# Learned estimates of DFT results (not first-principles results)

At the ML-r²SCAN level, melt-quenched amorphous CoGa (atomic ratio Co:Ga = 75:25) (remark: a learned potential made the glass) shows a density of 8.7 g/cm³. At the ML-HSE level, the (10-17) surface of AlAsF6 (No. 148) (from the bulk band edges) shows an ionization energy of 9.0 eV.